According to ML-DFT (r2SCAN), a neutral V<sub>Ag</sub> center in orthorhombic silver palladium niobium oxide (AgPdNbO<sub>4</sub>) (Pca2<sub>1</sub>, orthorhombic) (Ag-rich) has a defect formation energy of 0.34 eV.
At the ML-DFT (r2SCAN) level, a neutral V<sub>Sn</sub> center in cubic tin selenide (SnSe<sub>2</sub>) (Fd-3m, cubic) (Sn-rich) shows a defect formation energy of 3.13 eV.
At the ML-DFT (r2SCAN) level, a neutral V<sub>Al</sub> center in rhombohedral scandium aluminum boride (ScAlB<sub>3</sub>) (R-3m, rhombohedral) (Al-rich) shows a defect formation energy of 1.21 eV.
According to ML-r2SCAN+rVV10, a neutral V<sub>Se</sub> center in tetragonal AuGeSe<sub>3</sub> (P4/nmm, tetragonal) (Se-rich) has a defect formation energy of 0.78 eV.
According to ML-DFT (r2SCAN), a neutral V<sub>C</sub> center in orthorhombic magnesium palladium carbide (Mg<sub>3</sub>PdC) (Imma, orthorhombic) (C-rich) has a defect formation energy of 0.88 eV.
According to ML-r2SCAN+rVV10, a neutral V<sub>P</sub> center in orthorhombic GaSbPBr (Pna2<sub>1</sub>, orthorhombic) (P-rich) has a defect formation energy of 2.62 eV.
According to ML-DFT (r2SCAN), a neutral V<sub>Pd</sub> center in monoclinic Mn-Fe-Pd compound Mn<sub>5</sub>Fe<sub>5</sub>Pd (C2/m, monoclinic) (Pd-rich) has a defect formation energy of 2.16 eV.
According to ML-DFT (r2SCAN), a neutral Sr vacancy in Sr3Ag6Ge8Ir4 (C2/m) (Sr-rich) has a defect formation energy of 3.40 eV.
According to ML-DFT (r2SCAN), a neutral V<sub>O</sub> center in tetragonal YNb<sub>2</sub>Pd<sub>4</sub>Au<sub>3</sub>O<sub>15</sub> (P4<sub>2</sub>/mmc, tetragonal) (O-rich) has a defect formation energy of 1.94 eV.
According to ML-DFT (r2SCAN), a neutral C vacancy in Zr3Ga4C6 (R-3m) (C-rich) has a defect formation energy of -0.34 eV.
At the ML-DFT (r2SCAN) level, a neutral V<sub>Ni</sub> center in hexagonal gadolinium nickel germanide (GdNiGe) (P-6m2, hexagonal) (Ni-rich) shows a defect formation energy of 0.94 eV.
According to ML-DFT (r2SCAN), a neutral V<sub>Zr</sub> center in tetragonal manganese zirconium germanide (MnZrGe) (P4/nmm, tetragonal) (Zr-rich) has a defect formation energy of 3.45 eV.
According to ML-DFT (r2SCAN), a neutral V<sub>S</sub> center in tetragonal lutetium hafnium titanium sulfide (Lu<sub>4</sub>HfTiS<sub>10</sub>) (P-4, tetragonal) (S-rich) has a defect formation energy of 2.90 eV.
At the ML-DFT (r2SCAN) level, a neutral V<sub>Sc</sub> center in orthorhombic Sc-Zr-Ir compound ScZr<sub>2</sub>Ir (Immm, orthorhombic) (Sc-rich) shows a defect formation energy of 2.46 eV.
At the ML-DFT (r2SCAN) level, a neutral V<sub>Lu</sub> center in hexagonal Lu-Ru-Ga compound LuRu<sub>2</sub>Ga (P6/mmm, hexagonal) (Lu-rich) shows a defect formation energy of 3.90 eV.
At the ML-DFT (r2SCAN) level, a neutral V<sub>N</sub> center in hexagonal lanthanum nitride (La<sub>3</sub>N) (P6<sub>3</sub>/mcm, hexagonal) (N-rich) shows a defect formation energy of 3.47 eV.
At the ML-r2SCAN+U level, a neutral V<sub>F</sub> center in rhombohedral nickel palladium fluoride (NiPdF<sub>6</sub>) (R-3c, rhombohedral) (F-rich) shows a defect formation energy of 2.87 eV.
According to ML-DFT (r2SCAN), a neutral V<sub>Mg</sub> center in C14 Laves phase BaMg<sub>2</sub> (Mg-rich) has a defect formation energy of 0.89 eV.
At the ML-r2SCAN+rVV10 level, a neutral Te vacancy in YSc4Te5 (I4/m) (Te-rich) shows a defect formation energy of 3.49 eV.
According to ML-DFT (r2SCAN), a neutral V<sub>Th</sub> center in trigonal Th<sub>2</sub>N<sub>2</sub>S (P-3m1, trigonal) (Th-rich) has a defect formation energy of 10.42 eV.
According to ML-DFT (r2SCAN), a neutral O vacancy in Sr3PdFe10O20 (C2/m) (O-rich) has a defect formation energy of 2.34 eV.
According to ML-DFT (r2SCAN), a neutral V<sub>Co</sub> center in orthorhombic terbium cobalt germanide (TbCoGe) (Pnma, orthorhombic) (Co-rich) has a defect formation energy of 0.57 eV.
At the ML-DFT (r2SCAN) level, a neutral V<sub>N</sub> center in orthorhombic Hf(CN<sub>2</sub>)<sub>2</sub> (Pbcn, orthorhombic) (N-rich) shows a defect formation energy of 3.25 eV.
According to ML-DFT (r2SCAN), a neutral O vacancy in MgGeSO6 (P42nm) (O-rich) has a defect formation energy of 2.98 eV.
At the ML-DFT (r2SCAN) level, a neutral V<sub>Mg</sub> center in monoclinic magnesium scandium oxide (Mg<sub>2</sub>Sc<sub>2</sub>O<sub>5</sub>) (Cm, monoclinic) (Mg-rich) shows a defect formation energy of 8.41 eV.
At the ML-DFT (r2SCAN) level, a neutral V<sub>Ti</sub> center in orthorhombic titanium aluminum tungsten carbide (Ti<sub>22</sub>Al<sub>7</sub>WC<sub>2</sub>) (Pmm2, orthorhombic) (Ti-rich) shows a defect formation energy of 0.96 eV.
According to ML-DFT (r2SCAN), a neutral V<sub>Nb</sub> center in tetragonal Ti-Nb-Mn-Fe compound TiNbMnFe (P4mm, tetragonal) (Nb-rich) has a defect formation energy of 3.11 eV.
At the ML-DFT (r2SCAN) level, a neutral v<sub>O</sub> center in monoclinic VPO<sub>5</sub> (P2<sub>1</sub>/m, monoclinic) (O-rich) shows a defect formation energy of 1.83 eV.
According to ML-DFT (r2SCAN), a neutral Mn vacancy in Li3MnO4 (Pmn21) (Mn-rich) has a defect formation energy of 9.21 eV.
At the ML-r2SCAN+rVV10 level, a neutral Se vacancy in Ge2Bi2Se5 (Pnma) (Se-rich) shows a defect formation energy of 1.71 eV.
According to ML-r2SCAN+rVV10, a neutral V<sub>In</sub> center in hexagonal indium telluride (InTe) (P6<sub>3</sub>/mmc, hexagonal) (In-rich) has a defect formation energy of 1.75 eV.
At the ML-DFT (r2SCAN) level, a neutral V<sub>La</sub> center in tetragonal La-Ag-Sn compound LaAg<sub>2</sub>Sn<sub>2</sub> (I4/mmm, tetragonal) (La-rich) shows a defect formation energy of 3.85 eV.